These calculated values have been blurred a little, so none is exact.

System: vacancy-assisted diffusion of substitutional aluminum on ruthenium sites in Ru; functional: approximate r2SCAN; vacancy formation energy (E_vf): about 2.9 eV.
For Sn in place of Ge or Si at the interface of Si0.5Ge0.5 on Si(111) (1.95×10¹⁴ per cm²) (remark: the alloy is an ordered stand-in), the approximate r2SCAN E(impurity in Si0.5Ge0.5) − E(impurity in Si) is 0.0 eV.
For the VBM of the film relative to the substrate for I-42d CuAlS2(101) on Cm ScAl3N4(010) [wurtzite (11-20)], the approximate r2SCAN+rVV10 with HSE06 band edges value is about 1.1 eV.
If approximate r2SCAN+rVV10 with HSE06 band edges is used for HoN(100) grown on SnO(001) (remark: 4f levels left out), the resulting VBM of the film relative to the substrate is 0.51 eV.
With exchange and correlation described by approximate r2SCAN, the lowest energy found at a separation of 4.21 Å relative to the nearest-neighbor pair (charge state -1) for C on O's site next to F on O's site in HfO2 (Pca21) is about -0.33 eV.
For a system consisting of the interface of Al0.1875Ga0.8125As0.0625Sb0.9375 with AlxGa1−xSb (x = 0.5625), pseudomorphic on InAs(110), the approximate HSE06 + spin-orbit coupling CBM of the second layer relative to the first layer is 0.4 eV.
The (2+/+) double donor level above the valence band that approximate r2SCAN assigns to B on Ga's site next to C on Ga's site in wurtzite GaN (P63mc) is 0.18 eV.
The value we adopt for the approximate r2SCAN with HSE06 band edges electron injection barrier of RhGa on ZnO(000-1) (remark: this method failed its lab check) is about 0.0 eV.
This section concerns diffusion of interstitial carbon in tetragonal SrTiO3 (No. 140, charge state +4), whose ΔE_m for 3D migration in approximate r2SCAN is 1.69 eV.
Estimated E_seg (relative to bulk In0.5Ga0.5P) for oxygen sitting on arsenic or phosphorus sites where the In0.5Ga0.5P layer meets the underlying GaAs(001) (1.56 x 10^14 cm^-2) (approximate HSE06): 0.0 eV.
Here the VBM of the first layer relative to the second layer for the interface of InAs1−xPx (x = 0.5625) with InP1−xSbx (x = 0.3125), pseudomorphic on GaSb(001) is given by approximate HSE06 + spin-orbit coupling as about 0.0 eV.
The approximate HSE06 + spin-orbit coupling data give the CBM of the second layer relative to the first layer for MgSe0.5625Te0.4375/Cd0.8125Mg0.1875Se on ZnTe(001) as about -1.3 eV.
Q: What is the approximate HSE06 (Ansatz, on a learned potential's structure, coarse mesh) segregation energy normalized by the number of defects for the Ru(21-30) GB with O_i at site 1 and O_i at site 2? A: -2.0 eV.
The work of interfacial separation for Fd-3m C(100) on I4/mmm Sm2O2Te(103), according to approximate r2SCAN+rVV10, is 1.74 J m⁻².
With exchange and correlation described by approximate dielectric-dependent hybrid + spin-orbit coupling, the CBM of the second layer relative to the first layer for the interface of β-(AlxGa1−x)2O3 (x = 0.25) with β-(AlxGa1−x)2O3 (x = 0.625), pseudomorphic on β-Al0.75Ga1.25O3(001) is 1.06 eV.
According to approximate r2SCAN+rVV10, the work of interfacial separation for Fm-3m Ir(110) on I-43d Bi4Ge3O12(110) (remark: this method failed a lab check: work of separation) equals about 1.6 J m⁻².
The approximate r2SCAN result for the upper bound for the barrier height of long-range 3-D migration of vacancy-assisted diffusion of substitutional silicon on hafnium sites in monoclinic HfO2 (No. 14, charge state -4) is 4.77 eV.
